Values estimated by a neural network for real and hypothetical materials (not first-principles results).

* Ca3Ac3SmRhIO10 (space group R-3c): ML-DFT-r2SCAN me* 2.7 m_0
* LiCl2 (space group P-3m1): ML-r2SCAN+rVV10 me* 1.1 m_0
* CoBaF6 (space group #12): ML-DFT-r2SCAN me* 20 m_0
* Li2PaNbO6 (space group P3m1): ML-DFT-r2SCAN me* 9 m_0
* tetragonal KBH4: ML-DFT-r2SCAN me* 0.8 m_0
* Si13H10F3NS2 (space group #2): ML-r2SCAN+rVV10 me* 1.5 m_0
* NpLiNa2S2O10 (space group #1): ML-DFT-r2SCAN me* 31 m_0
* V4Ga2S7 (space group #12): ML-r2SCAN+rVV10 me* 1.6 m_0
* CdLaRbS3 (space group #161): ML-r2SCAN+rVV10 me* 0.4 m_0
* HgSF4 (space group Pca21): ML-r2SCAN+U+rVV10 me* 1.1 m_0
* orthorhombic MoBi2O6: ML-DFT-r2SCAN me* 1.8 m_0
* Cr2ZnO6 (space group #12): ML-r2SCAN+U me* 6 m_0
* Ba2Zn2Hg6Te5Se5 (space group Cm): ML-DFT-r2SCAN me* 0.10 m_0
* C10H10ClFO (space group #4): ML-r2SCAN+rVV10 me* 6 m_0
* Ru2ZnSr3O9 (space group #14): ML-DFT-r2SCAN me* 6 m_0
* AgBr·H2O (space group #51): ML-r2SCAN+rVV10 me* 0.3 m_0